Mg in P6/mmm, dilute Mn solute
functional: ML-r2SCAN
enthalpy of solution from the pure element: 0.39 eV